Surrogate-model predictions

{"compound": "monoclinic HfO2", "space_group": "P21/c", "system": "Si on Hf's site next to interstitial C", "method": "ML-estimated HSE06 hybrid DFT", "binding energy of the complex (Fermi level at the host's own trapped hole's level, > 0 is attractive) [eV]": 1.71}
{"compound": "4H-SiC", "space_group": "P63mc", "system": "interstitial Co next to interstitial O", "method": "ML-estimated HSE06 hybrid DFT", "binding energy of the complex (Co(i)^{+1} + O(i)^{0} ⇌ (Co(i)-O(i))^{+1}, > 0 is attractive) [eV]": 1.06}